{"formula": "HgCdTeSe", "sg": "R3m", "case": "hydrogen interstitial", "xc": "ML-r2SCAN+rVV10 with HSE06 band edges", "remark": "further charges may be stable", "(0/+) thermodynamic transition level above the valence band edge [eV]": 0.4}
{"formula": "CaZrV2O8", "sg": "I-4m2", "case": "iron substitutional on zirconium", "xc": "ML-DD-RSH-CAM", "remark": "further charges may be stable", "(0/+) thermodynamic transition level above the valence band edge [eV]": 0.7}